compound, theory, remark, E_form [eV atom⁻¹]
amorphous Si51La35V14 oxide, ML-r2SCAN meta-GGA, a learned potential made the glass, -3.2
amorphous S94Ta6 oxynitride with 22% N, ML-r2SCAN meta-GGA, a learned potential made the glass, -1.7
52Y2O3–44La2O3–4Sc2O3 glass (mol%), ML-r2SCAN meta-GGA, a learned potential made the glass, -3.4
amorphous Si39Ta38Y23 oxide, ML-r2SCAN meta-GGA, a learned potential made the glass, -3.1
amorphous Al51Ta29Si20 oxide, ML-r2SCAN meta-GGA, a learned potential made the glass, -3.0
GeO1.263N0.491 glass, ML-r2SCAN meta-GGA, a learned potential made the glass, -1.6
amorphous La74Si26 oxide, ML-r2SCAN meta-GGA, a learned potential made the glass, -3.5
amorphous Ge15As3Te52Ga30, ML-r2SCAN+D3, a learned potential made the glass, -0.2
amorphous Sb76Mg24 oxide, ML-r2SCAN meta-GGA, a learned potential made the glass, -2.0
amorphous Ga8Si11S37Se44, ML-r2SCAN+D3, a learned potential made the glass, -0.2
Al0.54Si0.4Ti0.06O1.014N0.477 glass, ML-r2SCAN meta-GGA, a learned potential made the glass, -2.4
60.2Al2O3–16.8Y2O3–14.2SiO2–8.8TiO2 glass (mol%), ML-r2SCAN meta-GGA, a learned potential made the glass, -3.3
Ge34Si21Te34Se11 glass, ML-r2SCAN+D3, a learned potential made the glass, 0.0
Ge8Sb6Te81Se5 glass, ML-r2SCAN+D3, a learned potential made the glass, 0.1
amorphous Ge42Ta32Mg26 oxynitride with 23% N, ML-r2SCAN meta-GGA, a learned potential made the glass, -2.2
Ge36Ga17Te37Se10 glass, ML-r2SCAN+D3, a learned potential made the glass, -0.1
Sb10Ge5Te61Se24 glass, ML-r2SCAN+D3, a learned potential made the glass, 0.0
68Ga2O3–32Y2O3 glass (mol%), ML-r2SCAN meta-GGA, a learned potential made the glass, -2.7
Si0.66Al0.34O1.377N0.302 glass, ML-r2SCAN meta-GGA, a learned potential made the glass, -2.6
amorphous Si82Y18 oxide, ML-r2SCAN meta-GGA, a learned potential made the glass, -3.1
As24Ge16S60 glass, ML-r2SCAN+D3, a learned potential made the glass, -0.2
Ge18Si13Te69 glass, ML-r2SCAN+D3, a learned potential made the glass, 0.1
Sn39Si61 glass, ML-r2SCAN+D3, a learned potential made the glass, -0.3
Mg0.68Sr0.32O0.553N0.298 glass, ML-r2SCAN meta-GGA, a learned potential made the glass, -1.9
amorphous As oxynitride with 11% N, ML-r2SCAN meta-GGA, a learned potential made the glass, -1.6
51.5SiO2–17Y2O3–31.6SrO glass (mol%), ML-r2SCAN meta-GGA, a learned potential made the glass, -3.3
Ge20As23S57 glass, ML-r2SCAN+D3, a learned potential made the glass, -0.2
Sb24Al14Si13S49 glass, ML-r2SCAN+D3, a learned potential made the glass, -0.6
63SiO2–30.8Al2O3–6.2Sc2O3 glass (mol%), ML-r2SCAN meta-GGA, a learned potential made the glass, -3.1
51Al2O3–27Ta2O5–22La2O3 glass (mol%), ML-r2SCAN meta-GGA, a learned potential made the glass, -3.2
Ga16As12Ge14S36Te22 glass, ML-r2SCAN+D3, a learned potential made the glass, -0.3
amorphous Ge29S61Te10, ML-r2SCAN+D3, a learned potential made the glass, -0.2